According to ML-r2SCAN, amorphous S76Ta24 oxide (remark: a learned potential made the glass) has a predicted bandgap energy with band tails included of 3.40 eV.
At the ML-r2SCAN level, amorphous Ge52Y33Sc15 oxynitride with 15% N (remark: a learned potential made the glass) shows a predicted bandgap energy with band tails included of 3.31 eV.